Surrogate-model predictions

compound; theory; remark; W_sep [J/m^2]
Cmc21 WP2(010) on P63/mmc TiSe(10-10); ML-estimated r2SCAN+rVV10; -; 0.89
film of CoSi₂(110) on Zr₂Si(101); ML-estimated r2SCAN+rVV10; -; 3.45
film of Pd(111) on ScNiSb(110); ML-estimated r2SCAN+rVV10; this method failed a lab check: work of separation; 3.39
Fm-3m GeTe(110) on F-43m GaN(110); ML-estimated r2SCAN+rVV10; -; 0.75
film of Co₂MnSi(111) on TlSbTe₂(0001); ML-estimated r2SCAN+rVV10; this method failed a lab check: work of separation; 1.55
film of Er(10-11) on BaTiF₆(11-20); ML-estimated r2SCAN+rVV10; this method failed a lab check: work of separation; 2.47
film of TiAl₃(001) on Ca₂ZnN₂(001); ML-estimated r2SCAN+rVV10; this method failed a lab check: work of separation; 1.72
La-terminated La₂SiO₅(010)–RuAl(110) interface; ML-estimated r2SCAN+rVV10; this method failed a lab check: a work of adhesion's change between two substrates; 1.19
film of KDyS₂(10-14) on LaCuOSe(100); ML-estimated r2SCAN+rVV10; -; 1.02
film of SrPd₅(10-10) on RbF(100); ML-estimated r2SCAN+rVV10; this method failed a lab check: work of separation; 0.46
film of RuAl(111) on ThRh₃(111); ML-estimated r2SCAN+rVV10; -; 3.93
film of Ir(110) on InSbS₃(001); ML-estimated r2SCAN+rVV10; this method failed a lab check: work of separation; 2.32
Pnma LaCrO3(100) on Pm-3m SrMnO3(110); ML-estimated r2SCAN+rVV10; -; 2.97
film of HfRu(110) on IrO₂(100); ML-estimated r2SCAN+rVV10; -; 5.23
Cmcm YSi(001) on Pnma PdSi(101); ML-estimated r2SCAN+rVV10; -; 2.08
film of InF₃(0001) on Mg₄Nb₂O₉(0001); ML-estimated r2SCAN+rVV10; -; 1.84
Fm-3m ScSe(100) on I-42d ZnGeP2(100); ML-estimated r2SCAN+rVV10; this method failed a lab check: work of separation; 1.19
film of TiO₂(112) [I4₁/amd] on Cu₂ZnGeS₄(001); ML-estimated r2SCAN+rVV10; -; 0.53
film of RuO₂(100) on KYS₂(10-14); ML-estimated r2SCAN+rVV10; this method failed a lab check: work of separation; 1.18
film of trigonal GeO₂(01-11) on Sr₃SiO(010); ML-estimated r2SCAN+rVV10; -; 3.01
film of TaO₂(100) on Ca₃VN₃(010); ML-estimated r2SCAN+rVV10; this method failed a lab check: work of separation; 1.12
Pmmn RuB2(100) on R-3 In6WO12(0001); ML-estimated r2SCAN+rVV10; this method failed a lab check: work of separation; 1.8
MgWO₄(010)–Tl(0001) interface; ML-estimated r2SCAN+rVV10; this method failed a lab check: a work of adhesion's change between two substrates; 0.42
film of HfN(100) on Sc₂C(01-11); ML-estimated r2SCAN+rVV10; -; 3.46